Within ML-r²SCAN+rVV10, SrCuGa (space group #2) is found to have a plasma energy ħω_p of 2.99 eV.
Within ML-r²SCAN with hybrid band edges, the amorphous Zr₀.₈Ho₀.₂O₁.₉/GaAs interface (remark: a learned potential made the glass; this method failed a lab check; 4f levels left out) is found to have a ΔEc (barrier for electrons) of 1.63 eV.
β-Al1.5In0.25Ga0.25O3/β-Al1.25Ga0.75O3 on β-Al0.5Ga1.5O3(001) was studied in an ML model of a dielectric-dependent hybrid+SOC (remark: this method failed a lab check), where its VBO (β-Al₁.₅In₀.₂₅Ga₀.₂₅O₃ − β-Al₁.₂₅Ga₀.₇₅O₃) equals -0.05 eV.
Tb₂CuO₄ (space group #139) was studied in ML-r²SCAN, where its effective mass (holes) equals 0.55 mₑ.
Within ML-HSE06, the (010) surface of Sn₄OSe₃ (space group #31) (from the bulk band edges) is found to have an IP of 4.63 eV.
Within ML-r²SCAN with HSE06's shift, amorphous Fe68B26Ti6 oxide (remark: a learned potential made the glass; this method failed a lab check) is found to have an estimated Tauc gap of 4.00 eV.
the Ba₀.₅Pb₀.₅SnO₃/KSbO₃ interface on a (001) Ba₀.₅Ca₀.₅Hf₀.₇₅Ge₀.₂₅O₃ substrate was studied in an ML model of a dielectric-dependent hybrid+SOC (remark: this method failed a lab check), where its CBO (KSbO₃ − Ba₀.₅Pb₀.₅SnO₃) equals -1.99 eV.
Within ML-r²SCAN+rVV10 with HSE06 band edges, hexagonal GaS(0001) on a hexagonal Si₃N₄(0001) substrate is found to have a VBO (GaS − Si₃N₄) of -0.64 eV.
Ag₃Bi₃HfS₈ (space group #166) was studied in ML-r²SCAN, where its effective mass (holes) equals 0.32 mₑ.
Within an ML model of a learned potential, amorphous Si₂₇.₈Y₁₀.₃O₄₄N₁₈ is found to have a ρ_mass of 3.36 g/cm³.
Within ML-HSE06, Na₈BeHg₃Te₈ (space group #72) is found to have an estimated bandgap of 1.78 eV.
Within ML-r²SCAN, AgCa on top of amorphous HfO₂, with 7 interfacial O atoms per nm² (remark: a learned potential made the glass; this method failed a lab check) is found to have an eWF of 3.69 eV.
The (0001) surface of CoPtF₆ (space group #148) (from the bulk band edges) was studied in ML-r²SCAN+U, where its IP equals 9.38 eV.
Within ML-HSE06+SOC, the InGaAs (In fraction 0.75)/In₀.₅Al₀.₁₈₇₅Ga₀.₃₁₂₅As interface on a (001) GaAs substrate (remark: this method failed a lab check) is found to have a VBO (In₀.₇₅Ga₀.₂₅As − In₀.₅Al₀.₁₈₇₅Ga₀.₃₁₂₅As) of 0.19 eV.
amorphous Ta₁₃.₆Si₁₃Sr₆.₇O₆₆.₇ was studied in ML-HSE06 (remark: a learned potential made the glass), where its estimated bandgap with tail states equals 5.03 eV.
Ti₂S₂Cl₃ (space group #9) was studied in ML-r²SCAN+U and HSE06, where its ε(0) equals 11.5.